ML estimates:

crystal & symmetry & theory & shear modulus μ [GPa] \\
\hline
tetragonal KPd$_{5}$AlS$_{2}$ & #123 & ML-r2SCAN & 27.4 \\
orthorhombic Sc$_{3}$InNi$_{4}$ & #47 & ML-r2SCAN & 50 \\
tetragonal SrPb$_{2}$SnTe$_{4}$ & #123 & ML-r²SCAN+rVV10 & 25.8 \\
monoclinic FrNb$_{2}$Sn$_{12}$Te$_{10}$Se$_{8}$ & #3 & ML-r²SCAN+rVV10 & 12.6 \\